Ba3Cr2O8 (C2)
functional: ML-r2SCAN+U shifted to the HSE06 gap
long-wavelength birefringence: 0.057